A fitted model's guesses for known or invented materials (not first-principles results)

ML-r2SCAN run on In2CuO2 in C2/m finished: volume = 16.0 Å³/atom
ML-r2SCAN shifted to the HSE06 gap with spin–orbit coupling run on orthorhombic CsMgI3 in #62 finished: Abbe's number = 21.9
ML-HSE06 run on triclinic MgSbF5 in #2 finished: high-frequency polarizability α∞ = 7.3 Å³ per formula unit
ML-r2SCAN+rVV10 shifted to the HSE06 gap run on YBiSe3 in P21/m finished: birefringence at a wavelength of 589 nm = 0.36
ML-GW (G0W0@r2SCAN) run on monoclinic V(SbO4)F in #15 finished: estimated E_gap with SO coupling = 2.02 eV
ML-r2SCAN+rVV10 run on AgHgBr4 in P21/c, at 300 K finished: frequency at 50% cumulative lattice thermal conductivity = 22.6 cm-1
ML-r2SCAN run on cubic Ba2MgCrO6 in #225, at 300 K finished: frequency at 50% cumulative lattice thermal conductivity = 67.8 cm-1
ML-r2SCAN run on CaMg2FeH8 in P-3m1 finished: phonon contribution to the Helmholtz free energy (T = 600 K) = 89 meV/atom